Estimates, from a fitted model

For each compound: ML-estimated melting point T_m [kelvins]; ML-estimated atomic volume [Å³]
TbRb$_{3}$Cl$_{6}$ is 1073 34.9
ordered AlSe$_{0.75}$S$_{0.25}$ is 1335 23.3
Cr$_{6}$Te$_{2}$Se is 1402 16.79
Au$_{6}$Si is 984 16.57
FS$_{2}$ is 317 20.9
orthorhombic BSbF (Pnma) is 722 18.90
Zr$_{0.2}$Ta$_{1.8}$N$_{3.03}$O$_{0.12}$ is 2289 11.22
Y5Ge1.06As1.94 (P63/mcm) is 2138 24.7
TlZr is 1710 22.2
Ga$_{2}$Nb$_{6}$Ca$_{3}$Sr$_{3}$O$_{24}$ is 1719 12.83
I$_{2}$O$_{7}$ is 465 14.39
YbAgEu is 887 32.5
CsGaH$_{4}$C$_{6}$N$_{8}$ is 514 15.32
CeCsTe$_{2}$ is 1492 42.2
BiNi$_{3}$Li$_{3}$Br$_{12}$ is 765 25.5
InCl$_{3}$ is 681 26.5
La$_{3}$K$_{6}$Sb$_{5}$ is 1258 37.9
NdSb$_{3}$Br$_{9}$Cl$_{3}$ is 512 33.0
Ga$_{6}$Gd$_{13}$ is 1404 26.9
Cs7Hg9I25 is 575 46.0
HfF$_{2}$ is 1484 12.95
Zn$_{17}$Eu$_{2}$ is 1075 16.74
TiTe$_{2}$O$_{8}$ is 1289 11.97
Ag$_{2}$MgI$_{2}$Br$_{2}$ is 647 31.6
RhY$_{2}$ is 1352 24.6
Ca0.92Sr0.08F2 is 1562 13.74
Cs$_{2}$CuSe$_{3}$I is 828 35.8
TlMo is 1350 19.91
CaPr2 is 1048 37.6
CdEuSiSe$_{4}$ is 1245 26.7
Pt$_{3}$CaSi is 1663 17.19
CsZnF3 is 991 17.15